Read every value below as a machine-learned estimate of what the stated method would give, not as a calculation or measurement. Some random noise has been added.

The surrogate HSE06 prediction for the binding energy for neutral pair from neutral constituents (positive = bound) of the As-Br pair (As_Si–Br_Ge) in zincblende SiGe (ordered mixed crystal) is about 1.6 eV.
Checked the surrogate HSE06 stepwise interstitial binding energy for a single silver interstitial bound to the Mg4V complex in Ge (germanium) (remark: all defects neutral) and got 2.98 eV.
The vacancy-dopant cluster binding energy (amount by which the neutral cluster lies below all its isolated neutral parts) for the GeS3V complex in diamond cubic Si, according to surrogate HSE06, is 8.9 eV.
For a system consisting of a Hf_Ge-Nb_Ge pair in zinc blende SiGe (ordered mixed crystal), the surrogate HSE06 pair binding energy (isolated defects minus complex) for neutral defects is 0.7 eV.
In the case of the vacancy-centred As2V cluster in diamond cubic silicon (#227) after capturing the platinum interstitial, the trapping energy (energy released when the neutral cluster binds one more neutral interstitial) from surrogate HSE06 is 4.01 eV.
When the Mg–F complex (Mg_Si–Fᵢ) in Si-I is treated with surrogate HSE06, the complex binding energy for neutral pair from neutral constituents (> 0 is attractive) is 2.2 eV.
The table lists the surrogate HSE06 incremental interstitial binding energy for Ge containing one copper atom in an interstitial position attached to a single PV defect (remark: all defects neutral) as 3.2 eV.
Density functional theory with surrogate HSE06 puts the E_bind (energy cost of separating the pair) for neutral pair from neutral constituents for the gallium–iron complex (Ga_{Ge}–Fe_{Si}) in zinc blende Si₀.₅Ge₀.₅ (ordered alloy) at about 0.2 eV.
Q: What is the surrogate HSE06 binding energy (positive if they attract) (between neutral defects) for interstitial Au next to interstitial Mn in zinc-blende SiGe (F-43m, an ordered alloy)? A: 0.4 eV.
Density functional theory with surrogate HSE06 puts the Eb for neutral defects (isolated defects minus complex) for a Ta–Mn defect pair (Ta_Ge–Mn_i) in germanium (Ge) at about 2.06 eV.
